Approximate values from a learned model for real and hypothetical materials (not calculations)

formula  symmetry  case  functional  remark  result
Ag2BiCsTe3(100) slab  No. 14  -  ML-r2SCAN meta-GGA  -  surface energy per unit area 0.2 J m⁻²
Ni2PtTi  No. 59  -  ML-r2SCAN meta-GGA  -  shear elastic modulus 85 GPa
BeCu2O4  No. 88  -  ML-r2SCAN, averaged at 300 K, over all directions  -  avg. mh* 4 m0
Pmmm KAuO2(010) on I4/mcm Cr5B3(112)  -  -  ML-r2SCAN+rVV10  this method failed a lab check  interface separation energy 2.3 J m⁻²
InMn2N  No. 194  neutral In vacancy (V_In), μ_In at the In-rich limit  ML-DFT (PBEsol)  -  defect formation energy 0.8 eV
Cu2Li2NpS4  No. 12  -  ML-r2SCAN and PBEsol+U  -  ε(0) 16
amorphous Pb0.43Al0.3B0.27O1.285  -  -  ML-r2SCAN+rVV10  a learned potential made the glass  Young's modulus 44 GPa
PdSn/CdS(0001) interface  -  -  ML-r2SCAN with HSE06 band edges  this method failed a lab check  electron barrier height 0.4 eV
Al2Ir3S4  No. 14  neutral Al vacancy (V_Al), μ_Al at the Al-rich limit  ML-r2SCAN meta-GGA  -  defect formation energy 3.8 eV
Pr3AsS3  P1  -  ML-HSE06 hybrid DFT  -  electronic contribution to the dielectric constant 9
Cl6CrRbTi  No. 163  -  ML-r2SCAN+U+rVV10  -  me* 17 m0
Pd(100) contact to 1L PdSe2  -  -  ML-r2SCAN+rVV10  -  Wad (unrelaxed) 1.9 J m⁻²
BaS4Sb2  No. 166  -  ML-r2SCAN meta-GGA  -  E_form -0.9 eV/atom
As2Mg5Te2(0001) slab  No. 164  -  ML-r2SCAN meta-GGA  -  ionisation energy 4.7 eV
AlAs0.25Sb0.75/GaSb on InAs0.75P0.25(001)  -  -  ML-HSE06 with spin–orbit coupling  this method failed a lab check  valence band step from GaSb to AlAs0.25Sb0.75 -0.6 eV
Cu2NiO4Zr  No. 12  -  ML-r2SCAN+U  without LO-TO splitting  top zone-centre optical mode 710 cm-1
O24Ra7Ti8  No. 221  neutral O vacancy (V_O), μ_O at the O-rich limit  ML-r2SCAN meta-GGA  -  defect formation energy 0.0 eV
AgCaS2SeY  No. 63  -  ML-r2SCAN+rVV10  -  me* 0.8 m0
amorphous Pb44Y39Nb11W6 oxide  -  -  ML-r2SCAN with HSE06's shift  a learned potential made the glass; this method failed a lab check  predicted Tauc band gap 3.2 eV
BPS4  No. 23  substitutional Be on the B site (Be_B)  ML-HSE06 hybrid DFT  further charges may be stable  (+/0) CTL above the VBM 0.3 eV
Pd5Ge6Cu  R-3m  -  ML-r2SCAN meta-GGA  -  intraband plasma frequency 5.9 eV
ordered Cs1.5Na0.5S  No. 11  S vacancy (V_S)  ML-HSE06 hybrid DFT  further charges may be stable  (0/−) CTL above the VBM 3.4 eV
amorphous Bi0.59Y0.31Ti0.1O1.55  -  -  ML-r2SCAN with HSE06's shift  a learned potential made the glass; this method failed a lab check  predicted Tauc band gap 3.3 eV
amorphous hafnium silicon oxynitride (Si/(Hf+Si) = 0.2, N/(N+O) = 0.43)  -  -  ML-r2SCAN meta-GGA  a learned potential made the glass  static k value 20